Surrogate-model predictions.

At the ML-HSE level, non-crystalline Si–La–Y–O (20.8 at.% Si, 12.5 at.% La, 2.5 at.% Y and 64.2 at.% O) (remark: a learned potential made the glass) shows a predicted electronic band gap taking tail states into account of 5.79 eV.
At the ML-r²SCAN level, amorphous Si57Ir43 oxide (remark: a learned potential made the glass) shows a predicted electronic band gap taking tail states into account of 3.01 eV.
According to ML-HSE, non-crystalline AsSbTeSe (atomic ratio As:Sb:Te:Se = 45:11:18:26) (remark: a learned potential made the glass) has a predicted bandgap without tail states of 1.64 eV.
According to ML-HSE, amorphous S48Y43Al9 oxynitride with 31% N (remark: a learned potential made the glass) has a predicted electronic band gap taking tail states into account of 4.25 eV.
According to ML-r²SCAN, amorphous Si57Ta36Mg7 oxide (remark: a learned potential made the glass) has a predicted electronic band gap taking tail states into account of 3.86 eV.
At the ML-HSE level, non-crystalline GeSiSbSe (atomic ratio Ge:Si:Sb:Se = 38:13:29:20) (remark: a learned potential made the glass) shows a predicted bandgap without tail states of 1.42 eV.
At the ML-HSE level, amorphous Al73Au22Ta5 oxide (remark: a learned potential made the glass) shows a predicted electronic band gap taking tail states into account of 4.26 eV.
According to ML-r2SCAN+D3, non-crystalline GeSiS (atomic ratio Ge:Si:S = 39:7:54) (remark: a learned potential made the glass) has a predicted bandgap without tail states of 1.91 eV.
At the ML-r2SCAN+D3 level, non-crystalline GeSiAsSe (atomic ratio Ge:Si:As:Se = 8:15:31:46) (remark: a learned potential made the glass) shows a predicted bandgap without tail states of 1.73 eV.
At the ML-r²SCAN level, non-crystalline Si–Al–Sc–O–N (23.1 at.% Si, 12.3 at.% Al, 4.4 at.% Sc, 37.9 at.% O and 22.3 at.% N) (remark: a learned potential made the glass) shows a predicted electronic band gap taking tail states into account of 3.09 eV.
At the ML-HSE level, non-crystalline Sr–Ta–O (20.1 at.% Sr, 17.1 at.% Ta and 62.8 at.% O) (remark: a learned potential made the glass) shows a predicted electronic band gap taking tail states into account of 4.94 eV.
At the ML-r²SCAN level, non-crystalline Si–La–Sr–Ti–O (19.7 at.% Si, 10.2 at.% La, 4.4 at.% Sr, 2.2 at.% Ti and 63.5 at.% O) (remark: a learned potential made the glass) shows a predicted electronic band gap taking tail states into account of 3.80 eV.